Compound, Space group, System, Theory, Remark, Result
As2 Pd3 Pt1 Rh1, P-1, -, ML-DFT-r2SCAN, -, bulk modulus K 167 GPa
Ba2ZnIn9Cu7Au14, Pmmn, -, ML-DFT-r2SCAN, -, plasma frequency 4.69 eV
amorphous Ge₁₁Se₅₄Sb₃₅, -, -, ML-r2SCAN+rVV10, a learned potential made the glass, modulus of elasticity 19.1 GPa
Ti3Mn2Rh, P-3m1, (0001) surface, ML-DFT-r2SCAN, -, γ_surf 2.27 J/m2
amorphous Si66Sc20La14 oxide, -, -, ML-DFT-r2SCAN, a learned potential made the glass, E_form -3.18 eV atom⁻¹
amorphous Si₀.₆₁Sr₀.₃₉O₀.₈₉₁N₀.₄₈, -, -, ML-DFT-r2SCAN, a learned potential made the glass, E_form -2.42 eV atom⁻¹
a-SiO₂/a-HfO₂ (oxide layer: 50% Al + 50% In), -, -, ML-DFT-r2SCAN, a learned potential made the glass; this method failed a lab check; the HfO2 is largely crystalline, ΔVt -0.015 V
Y4C2As, Cmcm, -, ML-DFT-r2SCAN, -, shear elastic modulus 63 GPa
Sn2O(AsO4)2, C2/m, (20-1) surface, ML-DFT-r2SCAN, -, γ_surf 0.73 J/m2
Ge1 Mn2 Se4, I-4, -, ML-r2SCAN+rVV10, -, electron effective mass m* 0.84 m_e
Cl6 Mg1 Sc1 Si2, R3, -, ML-r2SCAN+rVV10, -, bulk modulus K 15.6 GPa
Ag2 Mg1 S4 Sn1, I-42m, "one silver and one magnesium atom with their lattice sites swapped, charge: 0", ML-DFT-r2SCAN, -, antisite pair formation energy (nearby sites) 0.22 eV
Zr5Si3 on AlGaN2(000-1), -, -, ML-DFT-r2SCAN, -, interface energy 0.39 J/m2
C₄H₈Br₂N₄, P2₁/c, -, ML-DFT-r2SCAN, -, ε∞ 2.90
amorphous Hf₀.₅₇La₀.₄₃O₁.₄₁₁N₀.₂₄₉, -, -, ML-r2SCAN+rVV10, a learned potential made the glass, modulus of elasticity 109 GPa
Nb4GaC2Au, P-6m2, "neutral Ga vacancy, Ga-rich", ML-DFT-r2SCAN, -, defect formation energy 2.51 eV